orthorhombic Hf<sub>5</sub>Al<sub>2</sub>Sn(131) (Fmmm) / ML-r²SCAN / work function: 4.13 eV
β-Al<sub>x</sub>In<sub>1−x</sub>GaO<sub>3</sub> (x = 0.5)/β-(Al<sub>x</sub>In<sub>1−x</sub>)<sub>2</sub>O<sub>3</sub> (x = 0.75) interface on β-Ga<sub>2</sub>O<sub>3</sub>(010) / an ML model of a dielectric-dependent hybrid+SOC (remark: this method failed a lab check) / electron barrier from the first layer into the second: 0.94 eV
non-crystalline Si<sub>0.75</sub>Sr<sub>0.14</sub>Mg<sub>0.11</sub>O<sub>x</sub>N<sub>y</sub> (N/(N+O) = 0.22) / ML-r²SCAN (remark: a learned potential made the glass) / formation energy: -2.52 eV/atom
monoclinic Ni<sub>5</sub>(HAsO<sub>4</sub>)<sub>2</sub>(AsO<sub>4</sub>)<sub>2</sub>·4H<sub>2</sub>O(11-1) (C2/c) / ML-r²SCAN+U / surface energy: 0.59 J/m²
non-crystalline Al<sub>31</sub>Ge<sub>13</sub>Se<sub>56</sub> / ML-r²SCAN+rVV10 (remark: a learned potential made the glass) / formation energy: -0.68 eV/atom
cubic Mn (manganese metal) (Im-3m), dilute-limit Bi incorporation / ML-r²SCAN / heat of solution from its element: 1.18 eV
orthorhombic Ba<sub>2</sub>InSbN<sub>4</sub> (Pmn2<sub>1</sub>) / ML-r²SCAN / hole mass: 1.66 m_e
non-crystalline Si<sub>0.42</sub>La<sub>0.37</sub>Ta<sub>0.21</sub>O<sub>x</sub>N<sub>y</sub> (N/(N+O) = 0.4) / ML-r²SCAN (remark: a learned potential made the glass) / formation energy: -2.46 eV/atom
monoclinic SrSbF<sub>7</sub> (P2<sub>1</sub>/c) / ML-HSE / estimated band gap: 6.62 eV
orthorhombic SbGaS (Pnma) / ML-r²SCAN+rVV10 / energy of formation: -0.46 eV per atom
Pnma BiCuS2(001) on I-42d CuGaS2(110) / ML-r²SCAN+rVV10 with HSE06 band edges / valence offset (film less substrate): -0.27 eV
orthorhombic Sr<sub>4</sub>RhAg<sub>3</sub> (Pmm2) / ML-r²SCAN / plasma frequency: 3.29 eV
chalcopyrite copper aluminum telluride / ML-r²SCAN+rVV10 / mean linear thermal expansion at 300 K: 8.3 ppm/K
non-crystalline As<sub>23</sub>Ga<sub>9</sub>S<sub>68</sub> / ML-r²SCAN+D3 (remark: a learned potential made the glass) / estimated gap without tail states: 1.84 eV
non-crystalline Al<sub>0.85</sub>Sn<sub>0.15</sub>O<sub>x</sub>N<sub>y</sub> (N/(N+O) = 0.47) / ML-r²SCAN+rVV10 (remark: a learned potential made the glass) / formation energy: -2.07 eV/atom
triclinic Al<sub>12</sub>Sb<sub>4</sub>Te<sub>3</sub>Se<sub>9</sub> (P-1) / ML-r²SCAN+rVV10 / shear modulus: 18.1 GPa
monoclinic C<sub>11</sub>H<sub>14</sub>ClNOS (P2<sub>1</sub>) / ML-r²SCAN+rVV10 / hole mass: 9.4 m_e
monoclinic Y<sub>5</sub>Sc<sub>35</sub>S<sub>32</sub>N<sub>8</sub>(100) (P2<sub>1</sub>) / ML-r²SCAN / work function: 2.90 eV
monoclinic Ca<sub>6</sub>Au<sub>2</sub>Sn<sub>7</sub> (C2/m) / ML-r²SCAN / estimated band gap: 0.00 eV
orthorhombic Na<sub>4</sub>Mn<sub>3</sub>GeSb<sub>3</sub>As(001) (Pnma), from the bulk band edges / ML-r²SCAN / ionization potential: 3.23 eV
cubic ScCr<sub>2</sub>Al (Fm-3m), neutral missing chromium atom, Cr-rich limit / ML-DFT-LDA / defect formation energy: 0.96 eV
SrZr4Al15GaO33 (R-3m) / ML-r²SCAN / electronic permittivity: 3.41
LaSi/InGaAs<sub>2</sub>(001) Schottky contact / ML-r²SCAN / interface energy: -0.88 J/m²
NbAs(001)/PrOCl(001) interface / ML-r²SCAN+rVV10 (remark: this method failed a lab check) / work of separation: 1.03 J/m²
BaTe2 (I4/mcm), N on Te's site / ML-r²SCAN+rVV10 with HSE06 band edges (remark: further charges may be stable) / transition level above valence band (0/-1): 0.24 eV
orthorhombic MgIn<sub>2</sub>Ga (Pmm2) / ML-r²SCAN / energy of formation: -0.02 eV per atom
cubic Cu<sub>2</sub>NiPd<sub>7</sub>Pt<sub>14</sub> (P-43m) / ML-r²SCAN / bulk modulus: 231 GPa
Pd(001) on top of MgF<sub>2</sub>(101) (rutile type) / ML-r²SCAN+rVV10 with HSE06 band edges / electron barrier: 3.79 eV
AgNbO<sub>3</sub>/AgTaO<sub>3</sub> interface on PbHf<sub>0.5</sub>Ge<sub>0.5</sub>O<sub>3</sub>(001) / an ML model of a dielectric-dependent hybrid+SOC (remark: this method failed a lab check) / hole barrier from the first layer into the second: 0.26 eV
Sr2Ca7Mg4Pa2O18 (Pc) / ML-r²SCAN (remark: without LO-TO splitting) / top optical phonon: 681 cm⁻¹
orthorhombic ErLu<sub>2</sub>V<sub>9</sub>(210) (Pna2<sub>1</sub>) / ML-r²SCAN / surface energy: 1.71 J/m²
K<sub>3</sub>Bi(0001) covered by bcc W(111) / ML-r²SCAN+rVV10 with HSE06 band edges (remark: this method failed a lab check) / electron barrier: -0.59 eV